| Crystal | Theory | Grain boundary segregation free energy [eV] |
|---|---|---|
| Y in the Co matrix (T = 750 K) | ML-DFT-r2SCAN | -1.49 |
| I in the Ta matrix (T = 550 K) | ML-DFT-r2SCAN | -1.25 |
| Sn in the W matrix (T = 600 K) | ML-DFT-r2SCAN | -1.55 |
| Re in Ni at 800 K | ML-DFT-r2SCAN | -0.16 |
| Ni in the Ti matrix (T = 450 K) | ML-DFT-r2SCAN | -0.63 |
| Bi in the Ni matrix (T = 700 K) | ML-DFT-r2SCAN | -1.15 |
| Ta in the Ru matrix (T = 600 K) | ML-DFT-r2SCAN | -0.26 |
| Au in Ir at 550 K | ML-DFT-r2SCAN | -0.71 |
| H in the Al matrix (T = 500 K) | ML-DFT-r2SCAN | -0.20 |
| Be in Co at 500 K | ML-DFT-r2SCAN | -0.32 |
| F in the Cu matrix (T = 400 K) | ML-DFT-r2SCAN | -1.01 |
| Bi solute in hcp Co at 800 K | ML-DFT-r2SCAN | -0.95 |
| Si in the Ni matrix (T = 450 K) | ML-DFT-r2SCAN | -0.42 |
| C in Pd at 700 K | ML-DFT-r2SCAN | -0.23 |
| Pd in Ru at 600 K | ML-DFT-r2SCAN | -0.38 |
| Ge in the W matrix (T = 500 K) | ML-DFT-r2SCAN | -1.52 |
| Fe in W at 750 K | ML-DFT-r2SCAN | -0.89 |
| P in the Ru matrix (T = 400 K) | ML-DFT-r2SCAN | -1.43 |
| Pb in Ru at 500 K | ML-DFT-r2SCAN | -1.02 |
| N in the Ru matrix (T = 850 K) | ML-DFT-r2SCAN | -1.09 |
| Pt in the Al matrix (T = 400 K) | ML-DFT-r2SCAN | -0.58 |
| V in the Pd matrix (T = 700 K) | ML-DFT-r2SCAN | -0.08 |
| Zr in the Al matrix (T = 900 K) | ML-DFT-r2SCAN | -0.42 |
| In in the Mo matrix (T = 600 K) | ML-DFT-r2SCAN | -0.93 |